ML estimates for known or invented materials:

[ML-DFT (r2SCAN)] glassy B40H24P18Zr18 (2.786 g/cc) (remark: a learned potential made the glass): zero-frequency dielectric constant = 18.6
[ML-DFT (r2SCAN)] glassy Al0.6La0.24Y0.12Hf0.04O1.52 (remark: a learned potential made the glass): zero-frequency dielectric constant = 14.2